Estimates from a network trained on simulations.

Na2TaVO6 (No. 146); ML-HSE06; estimated VBM–CBM gap: 3.74 eV
GeSiS4 (No. 82), iron on the germanium site (Fe_Ge); an ML model of the study of a defect (r2SCAN, against HSE06's band edges) (remark: further charges may be stable); defect formation energy at mid-gap under the most favorable growth conditions: 0.95 eV
thorium nitride bromide (No. 129), niobium on the thorium site (Nb_Th); ML-DD-RSH-CAM (remark: further charges may be stable); (1+/0) defect level above the top of the valence band: 1.82 eV
ScMgSb2O6 (No. 9); ML-r2SCAN; hole effective mass m_h*: 4.2 mₑ
amorphous Si50Al43Mg7 oxide; ML-r2SCAN (remark: a learned potential made the glass); formation energy E_f: -2.99 eV/atom
a-Ni76Mo14Cu10; ML-r2SCAN (remark: a learned potential made the glass; the modulus is about 15% above a fully relaxed glass's); Young's modulus E: 133 GPa
Cu(111) in contact with NaF(110); ML-r2SCAN+rVV10 with HSE06 band edges; E_c − E_F at the interface: 3.72 eV
La3Ge2H3S5 (P21); ML-vdW-DF-cx; estimated VBM–CBM gap: 1.13 eV
amorphous Mo87Si13 oxide; ML-r2SCAN with HSE06's shift (remark: a learned potential made the glass; this method failed a lab check); estimated E_Tauc: 3.95 eV
Bi2ZrO5 (Cmc21); ML-PBE0; optical permittivity ε_opt: 4.63
Pb(111)/ML PbI2 junction; ML-r2SCAN+rVV10 with HSE06 band edges (remark: this method failed a lab check); E_c − E_F at the interface: -0.30 eV
amorphous Nb37Si22Ca19N22 at 3.048 g/cm³; ML-r2SCAN+rVV10 (remark: a learned potential made the glass); ΔE_f: -0.44 eV/atom
Zr3N2 (No. 167), (11-23) surface; ML-r2SCAN; work function: 3.65 eV
SmCoC2 (No. 9); ML-r2SCAN; rigidity modulus: 97 GPa
F-43m InAs(100) on top of Pm-3n Nb3Te(110); ML-r2SCAN+rVV10 (remark: this method failed a lab check); work of separation (WoS): 3.52 J m⁻²
strontium orthotellurate (No. 148); ML-HSE06; optical permittivity ε_opt: 3.10